tetragonal Y2Pd9Pt11Rh2 (P4/n, tetragonal) by ML-r²SCAN → plasma frequency 3.44 eV
tetragonal CaLa2YIr (P4/mmm, tetragonal) by ML-r²SCAN → plasma frequency 2.97 eV
tetragonal HoNiRhGa2 (P4/nmm, tetragonal) by ML-r²SCAN → plasma frequency 4.28 eV
tetragonal MgMnIn2 (I4/mmm, tetragonal) by ML-r²SCAN → plasma frequency 4.74 eV
orthorhombic EuMgPb (Pnma, orthorhombic) by ML-r²SCAN → plasma frequency 1.42 eV
cubic Ce3FeBr3 (Pm-3m, cubic) by ML-r2SCAN+rVV10 → plasma frequency 1.35 eV
V3In2Sn2Ru2RhN (Pmmm) by ML-r²SCAN → plasma frequency 2.42 eV
monoclinic HfSi42Ni14Ru7 (C2/m, monoclinic) by ML-r²SCAN → plasma frequency 2.60 eV
hexagonal ThCoSn (P-62m, hexagonal) by ML-r2SCAN, from the Fermi surface → mean plasma frequency 1.91 eV
monoclinic Hf2Ti5AlSb4 (P2/m, monoclinic) by ML-r²SCAN → plasma frequency 2.22 eV
hexagonal PAl6Ge2 (P-62m, hexagonal) by ML-r²SCAN → plasma frequency 5.76 eV
tetragonal Mn3Ti5N5 (P4/mmm, tetragonal) by ML-r²SCAN → plasma frequency 3.39 eV
monoclinic Y3U3MnFe16Ag (C2, monoclinic) by ML-r²SCAN → plasma frequency 2.08 eV
hexagonal Nb4Ge3 (P6_3/mcm, hexagonal) by ML-r²SCAN → plasma frequency 3.11 eV
monoclinic Y6As3Te2Se (C2/m, monoclinic) by ML-r2SCAN+rVV10 → plasma frequency 3.72 eV
ScZr3Te4 (P-3m1) by ML-r2SCAN+rVV10 → plasma frequency 2.64 eV
hexagonal Y28NpZn7Co2Ag21 (P6_3mc, hexagonal) by ML-r²SCAN → plasma frequency 1.74 eV
cubic Y2Ru6B (Fm-3m, cubic) by ML-r²SCAN → plasma frequency 5.04 eV
tetragonal Ti3NbFe4 (P4/mmm, tetragonal) by ML-r²SCAN → plasma frequency 4.29 eV
orthorhombic ordered YGe0.5Si0.5 (Amm2, orthorhombic) by ML-r²SCAN → plasma frequency 3.79 eV
Ca2Be6Ni2PtRh (Fm-3m) by ML-r²SCAN → plasma frequency 3.88 eV
tetragonal ScTi2Mn (P4/nmm, tetragonal) by ML-r²SCAN → plasma frequency 2.61 eV
orthorhombic Mg5Y6Al (Immm, orthorhombic) by ML-r²SCAN → plasma frequency 2.71 eV
Mg4Ta3NbV8 (R-3m) by ML-r²SCAN → plasma frequency 1.99 eV
tetragonal VWCoNiB2 (I4/m, tetragonal) by ML-r²SCAN → plasma frequency 2.51 eV
Ho5Ru19Si12 (P-62m) by ML-r²SCAN → plasma frequency 2.11 eV
monoclinic Zn5Ag2Sn20Au3 (C2/m, monoclinic) by ML-r²SCAN → plasma frequency 4.00 eV
FeSbTe (Pmn21) by ML-r²SCAN → plasma frequency 1.77 eV
orthorhombic Sc3TaCu8Rh4 (Pnnm, orthorhombic) by ML-r2SCAN, from the Fermi surface → mean plasma frequency 3.08 eV
Sr2PdCu3Ga4 (P-4m2) by ML-r²SCAN → plasma frequency 5.18 eV
trigonal Ru2GaGe (P-3m1, trigonal) by ML-r²SCAN → plasma frequency 6.46 eV
orthorhombic La8In2Re2Ag2N3 (Cmcm, orthorhombic) by ML-r²SCAN → plasma frequency 1.95 eV